Output of a DFT surrogate:

## BaCa2Ge3Te9 (space group P1), (11-1) face
ML-DFT (r2SCAN) results
surface energy per unit area: 0.26 J/m^2

## Ti3Sr4Sn3B8C4N2 (space group P-6m2), (10-15) face
ML-DFT (r2SCAN) results
surface energy per unit area: 1.25 J/m^2

## Sr2LaMgSc3Te9 (space group C2/m), (10-1) surface
ML-DFT-PBEsol results
surface energy per unit area: 0.37 J/m^2

## Hf3NiN (space group Cmcm), (151) face
ML-DFT (r2SCAN) results
surface energy per unit area: 2.26 J/m^2